Formula	Space group	Case	Theory	Result
Sm2CoGa8	P4/mmm	(100) surface	an ML model of the study of adsorption in HSE06+D4 (starting from r2SCAN's structures)	adsorption energy of Cl by HSE06+D4 -2.1 eV
TlAl3S5(2 0 1) slab	P2_1/m, monoclinic	-	ML-RPBE	adsorption energy of H by RPBE 1.1 eV